compound; theory; remark; density ρ [g/cm^3]
glassy As31Sb29Se40; ML-r²SCAN+rVV10; a learned potential made the glass; 5.12